Estimated by a model fitted to DFT

{"formula": "NbN(10-10) [P-6m2]/KTbS2(10-14) [R-3m] interface", "xc": "ML-r²SCAN+rVV10", "remark": "this method failed a lab check: work of separation", "work per unit area to separate the interface into two free surfaces [J m⁻²]": 0.7}
{"formula": "Pnma Ir3Si4(100) on I4/mcm Mo2B(101)", "xc": "ML-r²SCAN+rVV10", "work per unit area to separate the interface into two free surfaces [J m⁻²]": 4.8}
{"formula": "TiSe(10-10) [P6_3/mmc]/Sc2Te3(001) [Fddd] interface", "xc": "ML-r²SCAN+rVV10", "remark": "this method failed a lab check: work of separation", "work per unit area to separate the interface into two free surfaces [J m⁻²]": 0.5}
{"formula": "Cu15Si4(100) [I-43d]/Ag2BaGeS4(001) [I-42m] interface", "xc": "ML-r²SCAN+rVV10", "remark": "this method failed a lab check: work of separation", "work per unit area to separate the interface into two free surfaces [J m⁻²]": 1.1}
{"formula": "Ti5Si3(10−10) with a Ba(110) overlayer", "xc": "ML-r²SCAN+rVV10", "remark": "this method has passed no lab check, and failed one on pairs that react", "reversible work per unit area to separate the interface into two free surfaces [J m⁻²]": 1.9}
{"formula": "I4/mcm Cr5B3(001) on P4/mmm MnIr(112)", "xc": "ML-r²SCAN+rVV10", "work per unit area to separate the interface into two free surfaces [J m⁻²]": 5.3}
{"formula": "YNi2(110) [Fd-3m]/AgAlTe2(110) [I-42d] interface", "xc": "ML-r²SCAN+rVV10", "remark": "this method failed a lab check: work of separation", "work per unit area to separate the interface into two free surfaces [J m⁻²]": 2.2}
{"formula": "Fm-3m VH2(111) on Pm-3m PrB6(111)", "xc": "ML-r²SCAN+rVV10", "work per unit area to separate the interface into two free surfaces [J m⁻²]": 2.2}